Estimated by a model fitted to DFT

compound; space group; system; method; remark; result
monoclinic HfO2; P21/c; Li atom occupying a Hf site next to a missing O atom; surrogate HSE06; -; energy lowering upon pairing, Li_Hf(-3) + v_O(+2) → Li_Hf–v_O(-1) 2.6 eV
cubic Sc2O3; -; F on the O site paired with a K_i interstitial; ML-predicted HSE06; -; neutral complex dissociation energy 0.96 eV
α-Al2O3; -; complex of substitutional Ti on the Al site and substitutional Lu on the Al site at nearest-neighbour separation; surrogate HSE06; shallow levels aren't counted; transition level above valence band (+1/0) 4.11 eV
c-In2O3; -; Se replacing an O atom next to interstitial H; estimated HSE06; -; E_B (neutral) 0.13 eV